Surrogate-model predictions

Crystal & Symmetry & System & Method & Result \\
\hline
monoclinic Ga2O3 & - & Cd on Ga's site next to Mo on Ga's site & ML-HSE06 & neutral binding energy 2.73 eV \\
wurtzite AlN & - & lanthanum substituting for aluminum paired with an extra, interstitial nitrogen atom & ML-predicted HSE06 & binding energy with pair and constituents neutral 0.46 eV \\
h-BN & P63/mmc & single F atom replacing N next to the Li_i defect & surrogate HSE06 & charge-conserving binding energy for F_N(0) + Li_i(+1) → F_N–Li_i(+1) 0.83 eV \\
alpha-quartz SiO2 & P3221 & nearest-neighbor pair of interstitial Na and substitutional Mg on the Si sublattice & ML-HSE06 & binding energy of the complex formed via Mg_Si(0) + Na_i(+1) → Mg_Si–Na_i(+1) 0.99 eV \\
theta-Al2O3 & C2/m & nearest-neighbour pair of W on the Al sublattice and W on the Al sublattice & ML-predicted HSE06 & energy released by the reaction W_Al(+1) + W_Al(+1) → W_Al–W_Al(+2) -0.15 eV \\
wurtzite GaN & - & vacancy of N next to interstitial Ni & surrogate HSE06 & binding energy for v_N(0) + Ni_i(0) → v_N–Ni_i(0) 1.54 eV \\
4H-SiC & - & 1NN complex of the Be-on-C substitution with a single B atom replacing Si & surrogate HSE06 & pair binding energy (B_Si(-1) + Be_C(-1) → B_Si–Be_C(-2)) 0.23 eV \\
monoclinic HfO2 & - & Ta at a site normally held by Hf directly beside substitutional Nb on the Hf site & ML-HSE06 & neutral binding energy 0.37 eV \\